ML estimates for real and hypothetical materials (not first-principles results):

crystal  functional  remark  work of adhesion W_ad for rigid separation [J m⁻²]
a-SiO2/W3Zr interface  ML-r²SCAN  a learned potential made the glass  2.41
crystalline CrRu on amorphous HfO2  ML-r²SCAN  a learned potential made the glass  2.60
a-Al2O3/AlY interface  ML-r²SCAN  a learned potential made the glass  2.65
crystalline RuW on amorphous ZrO2 with 4.5 O/nm² between them  ML-r²SCAN  a learned potential made the glass  3.00
a-SiO2/BaRu interface  ML-r²SCAN  a learned potential made the glass  2.04
MoNb on amorphous SiO2  ML-r²SCAN  a learned potential made the glass  2.02
a-ZrO2/crystalline Mo3NbV4 interface, with 2 interfacial O atoms per nm²  ML-r²SCAN  a learned potential made the glass  3.37
HfCo on amorphous HfSiO4  ML-r²SCAN  a learned potential made the glass  2.51
a-SiO2/Co3W interface  ML-r²SCAN  a learned potential made the glass  1.08
a-HfO2/CrPt interface  ML-r²SCAN  a learned potential made the glass  2.63
Cd3Ga on amorphous Al2O3 with 4.5 O/nm² between them  ML-r²SCAN  a learned potential made the glass  2.56
a-HfO2/Ni3Mn interface  ML-r²SCAN  a learned potential made the glass  1.93
a-ZrO2/crystalline HfZrN2 interface, with 4.5 interfacial O atoms per nm²  ML-r²SCAN  a learned potential made the glass  5.25
a-HfO2/crystalline Ta3Ru interface  ML-r²SCAN  a learned potential made the glass  3.35
a-Al2O3/Ca3Ru interface  ML-r²SCAN  a learned potential made the glass  2.49
crystalline Ta3TiN4 on amorphous HfO2  ML-r²SCAN  a learned potential made the glass  1.28
a-ZrO2/Ba3In interface, with 4.5 interfacial O atoms per nm²  ML-r²SCAN  a learned potential made the glass  3.16
a-Al2O3/crystalline Ta3Pd interface, with 7 interfacial O atoms per nm²  ML-r²SCAN  a learned potential made the glass  2.08
largely disordered Mg3Al on amorphous ZrO2  ML-r²SCAN  a learned potential made the glass  2.37
a-ZrO2/Bi3Nb interface  ML-r²SCAN  a learned potential made the glass  0.24
a-HfO2/Zr3Pt interface, with 4.5 interfacial O atoms per nm²  ML-r²SCAN  a learned potential made the glass  3.77
a-HfO2/Pb3Sr interface, with 4.5 interfacial O atoms per nm²  ML-r²SCAN  a learned potential made the glass  2.85
a-HfO2/Au3Ta interface, with 2 interfacial O atoms per nm²  ML-r²SCAN  a learned potential made the glass  2.37
a-HfO2/crystalline ScCuNb2 interface  ML-r²SCAN  a learned potential made the glass  3.60